Machine-learning estimates, not calculations

Calculations on Mo migration by the interstitial mechanism in TiO2 (P42/mnm) (rutile, charge +2) with estimated r2SCAN yield a migration barrier of 1.74 eV.

With ML-predicted HSE06, we obtain for Ge on In's site next to a vacancy of In in zinc-blende InP (F-43m) an association energy (positive = bound) for Ge_In^{•} + V_In′′ -> (Ge_In–V_In)′ of 0.72 eV.